Estimated by a model fitted to DFT

ML-r2SCAN+rVV10 predicts that Fm-3m LaTe(100) on Fm-3m Pb(110) has a work of separation (WoS) of 0.8 J/m2.
ML-r2SCAN+rVV10 predicts that hexagonal NbN(10-11) on CsCl-type YbIn(110) has a work of separation (WoS) of 2.7 J/m2.
ML-r2SCAN+rVV10 gives β-Ta2N(0001) on rhombohedral Bi(0001) a work of separation (WoS) of 1.6 J/m2.
ML-r2SCAN+rVV10 gives P63/mmc BN(0001) on R-3m La2GeI2(0001) a work of separation (WoS) of 0.2 J/m2.
ML-r2SCAN+rVV10 predicts that fcc Pt(100) on orthorhombic YGe(010) has a work of separation (WoS) of 4.1 J/m2.
ML-r2SCAN+rVV10 predicts that Os(0001) on WC-ended W2C(110) (ζ-Fe2N structure) (remark: this method has passed no lab check, and failed one on pairs that react) has an interfacial cleavage energy of 4.7 J/m2.
ML-r2SCAN+rVV10 predicts that MgB-terminated MgB2(10−14) with a TiAl(101) overlayer (remark: this method has passed no lab check, and failed one on pairs that react) has an interfacial cleavage energy of 2.7 J/m2.
ML-r2SCAN+rVV10 gives cubic ScB12(110) on cubic BaF2(110) (remark: this method failed a lab check: work of separation) a work of separation (WoS) of 1.2 J/m2.